Surrogate-model predictions

With estimated r2SCAN+rVV10, we obtain for P-3m1 TiTe2(0001) on C2/m CoGe(100) an ideal work of separation of 0.82 J m-2. With estimated r2SCAN+rVV10, we obtain for the V3Si(110) [Pm-3n]/MgAg(110) [Pm-3m] interface an ideal work of separation of 2.76 J m-2. With estimated r2SCAN+rVV10, we obtain for the V3B4(112) [Immm]/Ti(10-10) [P6_3/mmc] interface an ideal work of separation of 4.89 J m-2. Calculations on a Sc(0001) coating on B-type pentoxide-structured Ta2O5(111) with estimated r2SCAN+rVV10 (remark: this method failed a lab check: a work of adhesion's change between two substrates) yield an ideal work of separation of 2.61 J m-2.